## Ti2Pd3Cu [P63/mmc]
ML-DFT-r2SCAN results
ρ0λ along the best axis: 14 ×10⁻¹⁶ Ω m²

## Mn6Be9B4Br2 [C2/m]
ML-DFT-r2SCAN results
ρ0λ along the best axis: 20 ×10⁻¹⁶ Ω m²

## LaMg8Ni4 [I4/mmm]
ML-DFT-r2SCAN results
ρ0λ along the best axis: 14 ×10⁻¹⁶ Ω m²

## Ba3Ga7 [C2/m]
ML-DFT-r2SCAN results
ρ0λ along the best axis: 22 ×10⁻¹⁶ Ω m²

## Y2MgAg3Sn4 [P-4m2]
ML-DFT-r2SCAN results
ρ0λ along the best axis: 22 ×10⁻¹⁶ Ω m²

## Pd6Au3Cu [P21/m]
ML-DFT-r2SCAN results
ρ0λ along the best axis: 10 ×10⁻¹⁶ Ω m²

## Ho2PtGe2 [C2/m]
ML-DFT-r2SCAN results
ρ0λ along the best axis: 21 ×10⁻¹⁶ Ω m²

## ordered Mg0.8Zn0.2Ni [P4/mmm]
ML-DFT-r2SCAN results
ρ0λ along the best axis: 11 ×10⁻¹⁶ Ω m²

## Sb5Sn2Ge [Pbam]
ML-DFT-r2SCAN results
ρ0λ along the best axis: 15 ×10⁻¹⁶ Ω m²

## Mn2Cr11Fe5B [R3m]
ML-DFT-r2SCAN results
ρ0λ along the best axis: 21 ×10⁻¹⁶ Ω m²

## TcAl4 [Cm]
ML-DFT-r2SCAN results
ρ0λ along the best axis: 26 ×10⁻¹⁶ Ω m²

## MnTh2N4 [I4/mmm]
ML-DFT-r2SCAN results
ρ0λ along the best axis: 23 ×10⁻¹⁶ Ω m²

## Lu5CoSb2 [Pbam]
ML-r2SCAN+rVV10 results
ρ0λ along the best axis: 42 ×10⁻¹⁶ Ω m²

## La6CrIr7RhAu2 [I-4]
ML-DFT-r2SCAN results
ρ0λ along the best axis: 27 ×10⁻¹⁶ Ω m²

## Sc4SnBiTe2 [Pmmm]
ML-r2SCAN+rVV10 results
ρ0λ along the best axis: 23 ×10⁻¹⁶ Ω m²

## Cr2SbTe6 [P-31m]
ML-r2SCAN+rVV10 results
ρ0λ along the best axis: 28 ×10⁻¹⁶ Ω m²

## CaAuIn2Sn [Imm2]
ML-DFT-r2SCAN results
ρ0λ along the best axis: 18 ×10⁻¹⁶ Ω m²

## Sr12Cr4Co4N3 [P-1]
ML-DFT-r2SCAN results
ρ0λ along the best axis: 50 ×10⁻¹⁶ Ω m²

## LaCu2GaSi [P4/nmm]
ML-DFT-r2SCAN results
ρ0λ along the best axis: 12 ×10⁻¹⁶ Ω m²

## MgAg14Ga [Amm2]
ML-DFT-r2SCAN results
ρ0λ along the best axis: 11 ×10⁻¹⁶ Ω m²

## SrZr2Mg9 [R-3m]
ML-DFT-r2SCAN results
ρ0λ along the best axis: 20 ×10⁻¹⁶ Ω m²

## NdPtAl [R3m]
ML-DFT-r2SCAN results
ρ0λ along the best axis: 14 ×10⁻¹⁶ Ω m²

## Al4Cu8Ir3Pd6 [P6322]
ML-DFT-r2SCAN results
ρ0λ along the best axis: 15 ×10⁻¹⁶ Ω m²

## Zr8Ga8CuIr3 [P4/mbm]
ML-DFT-r2SCAN results
ρ0λ along the best axis: 22 ×10⁻¹⁶ Ω m²

## ZrTiAg4Sn [Cmcm]
ML-DFT-r2SCAN results
ρ0λ along the best axis: 22 ×10⁻¹⁶ Ω m²

## La2CuGa [Amm2]
ML-DFT-r2SCAN results
ρ0λ along the best axis: 18 ×10⁻¹⁶ Ω m²

## Mg4Zn6Cu2Ni3S15 [Immm]
ML-r2SCAN+rVV10 results
ρ0λ along the best axis: 41 ×10⁻¹⁶ Ω m²

## Ca2GaAu7 [P-4m2]
ML-DFT-r2SCAN results
ρ0λ along the best axis: 15 ×10⁻¹⁶ Ω m²

## Pt2NiGe [P4/mmm]
ML-DFT-r2SCAN results
ρ0λ along the best axis: 30 ×10⁻¹⁶ Ω m²

## Y2PtZn6 [Pbam]
ML-DFT-r2SCAN results
ρ0λ along the best axis: 12 ×10⁻¹⁶ Ω m²

## Ba3Zr5V6SiSb8 [I4mm]
ML-DFT-r2SCAN results
ρ0λ along the best axis: 31 ×10⁻¹⁶ Ω m²

## BaMg2RhIn [P4/mmm]
ML-DFT-r2SCAN results
ρ0λ along the best axis: 23 ×10⁻¹⁶ Ω m²